Properties predicted by machine learning for real and hypothetical materials (not simulated directly)

With ML-r2SCAN meta-GGA, we obtain for Bi2Cu2Ca in P21/m an elastic constant (C44) of 21.2 GPa. Calculations on CuNiLa2Ge4 in Amm2 with ML-r2SCAN meta-GGA yield an elastic constant (C44) of 60.5 GPa. With ML-r2SCAN meta-GGA, we obtain for DyNi4In in F-43m an elastic constant (C44) of 73.7 GPa. With ML-r2SCAN meta-GGA, we obtain for AgGeScO4 in Imma an elastic constant (C44) of 56.8 GPa.